At the ML-DFT (r2SCAN) level, melt-quenched amorphous Nb₄₄H₃₀Zr₂₀O₆ (2.116 g/cm3) (remark: a learned potential made the glass) shows a dielectric constant κ (static) of 16.7. According to ML-HSE06+SOC, the interface of InₓGa₁₋ₓAs (x = 0.625) with InP, (001) orientation, at the in-plane lattice constant of GaAs (remark: this method failed a lab check) has a hole barrier from In₀.₆₂₅Ga₀.₃₇₅As into InP of 0.52 eV. According to ML-DD-RSH-CAM, Si on P's site in Zn7P10 (Fdd2) (remark: further charges may be stable) has a charge-state transition level (+1/0) referenced to the VBM of 0.43 eV. At the ML-DFT (r2SCAN) level, CsNa₄NpTaS₄O₁₂ (P1̄) shows a static dielectric constant κ of 8.8. At the ML-hybrid DFT (HSE06) level, cesium lithium rhodium bromide (Cs₂LiRhBr₆) (P3̄m1) shows a predicted bandgap energy of 2.88 eV. According to ML-HSE06+SOC, Si/Si0.78125Ge0.15625Sn0.0625 on Si0.75Ge0.25(001) (remark: this method failed a lab check) has an electron barrier from Si into Si₀.₇₈₁₂₅Ge₀.₁₅₆₂₅Sn₀.₀₆₂₅ of 0.19 eV. At the ML-DFT (r2SCAN) level, a (202̄1)-oriented intermetallic MgZrRh₂ surface (P6₃/mmc) shows a specific surface energy of 1.65 J m⁻². At the ML-r²SCAN+rVV10 level, a fcc Ag(100)/orthorhombic CsO(013) stack, fit 2 (remark: this method failed a lab check) shows a work of separation of 0.41 J m⁻².